Estimates, from a fitted model

# ML-estimated energy of formation [eV/atom]; ML-estimated Young's modulus [GPa]
Na0.86K0.14SbO3, -1.85 100
LuAu3, -0.65 104
Na2Mo3O10 (C2/c), -2.05 52
Sb3Pt13, -0.20 125
cubic Sr6Ge2NF (Fm-3m, No. 225), -1.20 74
GePt2, -0.39 147
EuNi6, -0.17 166
NiSiO3 (nickel metasilicate), -2.38 200
GaCu7, -0.07 140
Si6S7Cl10, -1.14 13.6
Cs4Ni3I10, -0.97 15.3
KLa, 0.09 11.9
Lu3Rh4, -0.83 126
Ca4P, -0.63 29.9
Be5Pb3, 0.23 94
H3AlN2, -0.64 60
Rb2Ni3Cl8, -1.42 26.0
Sr14Si19, -0.46 73
Mo3In, 0.04 274
Ru3N, 0.07 288
Ga10Zr7, -0.68 181
MgHg2O3, -1.30 71
RbCl2, -1.50 12.8
MoFeNb, -0.08 246